Machine-learning estimates, not calculations

1. Sn2S3 (001) covered by RbPrSe2 (0001): ML-predicted r2SCAN+rVV10 work of separation 0.37 J m-2